1. amorphous Si15Ge85: an ML model of a learned potential mass per unit volume 4.68 g/cm³
2. a-As-Te-Sb-Si (32 at.% Te, 22 at.% Sb and 12 at.% Si, balance As): an ML model of a learned potential mass per unit volume 5.19 g/cm³
3. amorphous Al56Ta32Si8Ti4 oxide: an ML model of a learned potential mass per unit volume 4.65 g/cm³
4. a-As-Se-Te (37 at.% Se and 14 at.% Te, balance As): an ML model of a learned potential mass per unit volume 4.55 g/cm³
5. amorphous Al44As36Ta17Ti3 oxide: an ML model of a learned potential mass per unit volume 4.05 g/cm³
6. a-Te-Ge (22 at.% Ge, balance Te): an ML model of a learned potential mass per unit volume 5.37 g/cm³
7. amorphous silicon yttrium oxide (Si0.74Y0.26O1.87): an ML model of a learned potential mass per unit volume 2.95 g/cm³
8. amorphous Sb98Mg2 oxide: an ML model of a learned potential mass per unit volume 4.37 g/cm³
9. amorphous Si90Al10 oxynitride with 26% N: an ML model of a learned potential mass per unit volume 2.52 g/cm³
10. a-Si26.8Ta6.7O59.2N7.3: an ML model of a learned potential mass per unit volume 3.32 g/cm³
11. a-Si24.5Y10.1Ti1.4O57.5N6.4: an ML model of a learned potential mass per unit volume 3.21 g/cm³
12. amorphous As78Hf22 oxynitride with 35% N: an ML model of a learned potential mass per unit volume 4.82 g/cm³
13. a-Si23.3Al11.6La5.2O35.9N23.9: an ML model of a learned potential mass per unit volume 3.42 g/cm³
14. a-As-Se-Ge (38 at.% Se and 8 at.% Ge, balance As): an ML model of a learned potential mass per unit volume 4.32 g/cm³
15. amorphous Te74Sr26 oxynitride with 32% N: an ML model of a learned potential mass per unit volume 4.65 g/cm³
16. amorphous silicon strontium aluminum lanthanum oxide (Si0.51Sr0.38Al0.07La0.04O1.565): an ML model of a learned potential mass per unit volume 3.45 g/cm³
17. amorphous silicon gallium oxide (Si0.73Ga0.27O1.865): an ML model of a learned potential mass per unit volume 2.56 g/cm³
18. a-Al26.6Sr16Ti3.2O37.9N16.3: an ML model of a learned potential mass per unit volume 3.62 g/cm³
19. amorphous Ge35As9Se56: an ML model of a learned potential mass per unit volume 4.36 g/cm³
20. a-Al27.3Si12.9O46.1N13.8: an ML model of a learned potential mass per unit volume 2.83 g/cm³
21. amorphous Si81Sc19 oxynitride with 40% N: an ML model of a learned potential mass per unit volume 2.84 g/cm³
22. a-S-As-Te (31 at.% As and 9 at.% Te, balance S): an ML model of a learned potential mass per unit volume 3.20 g/cm³
23. amorphous aluminum germanium tantalum oxide (Al0.5Ge0.31Ta0.19O1.845): an ML model of a learned potential mass per unit volume 4.18 g/cm³
24. amorphous Ta68Sc32 oxide: an ML model of a learned potential mass per unit volume 6.09 g/cm³